Machine-learning estimates, not calculations

Formula & Case & Method & Remark & Result \\
\hline
monoclinic HfO2 & O at an interstitial site paired with a single As atom replacing O at nearest-neighbour distance & ML-HSE06 & shallow levels aren't counted & CBM-referenced depth of ε(-1/-3) 2.24 eV \\
zincite (ZnO) & O_Zn-Li_i pair & surrogate HSE06 & shallow levels aren't counted & transition level below conduction band (0/-1) 0.77 eV \\
cubic BN & complex of substitutional P on the N sublattice and an O_i interstitial & ML-HSE06 & shallow levels aren't counted & E_C − ε(+3/+2) 5.71 eV \\
monoclinic ZrO2 & Ni_Zr-F_i pair & ML-predicted HSE06 & shallow levels aren't counted & 0/-1 thermodynamic level below the CBM 3.8 eV \\